Estimated by a model fitted to DFT

Compound  Theory  Remark  Work of interfacial separation [J/m^2]
orthorhombic platinum monogermanide (001)/cubic silver chloride (100) interface  ML-r2SCAN+rVV10  this method failed a lab check: work of separation  0.97
cubic SrN2O6(100)/fluorite-type mercuric fluoride (100) interface  ML-r2SCAN+rVV10  -  0.72
P63/mmc Er(10-11) on Immm RbO(011)  ML-r2SCAN+rVV10  this method failed a lab check: work of separation  0.59
hexagonal scandium diboride (0001)/cubic lead sulfide (111) interface  ML-r2SCAN+rVV10  this method failed a lab check: work of separation  2.74
tetragonal copper gallium diselenide (101)/orthorhombic Ag2GeS3(010) interface  ML-r2SCAN+rVV10  -  0.59
tetragonal PZT 50/50 (110) [perovskite (100)]/rhombohedral RbErO2(0001) interface  ML-r2SCAN+rVV10  -  0.41
P-6m2 ZrTe(10-11) on P4/mbm Nb3Si2(100)  ML-r2SCAN+rVV10  -  2.93
P63/mmc Mg(0001) on R3c BiFeO3(11-20)  ML-r2SCAN+rVV10  this method failed a lab check: work of separation  2.63
L12 NbRh3(100)/hexagonal dihafnium sulfide (0001) interface  ML-r2SCAN+rVV10  -  5.39
orthorhombic dimolybdenum carbide (101)/trigonal ThCu2P2(10-11) interface  ML-r2SCAN+rVV10  this method failed a lab check: work of separation  3.02
B2 ErMg(111)/orthorhombic thallium iodide (010) interface  ML-r2SCAN+rVV10  this method failed a lab check: work of separation  1.56
hexagonal lanthanum(0001)/hexagonal magnesium(10-10) interface  ML-r2SCAN+rVV10  -  1.71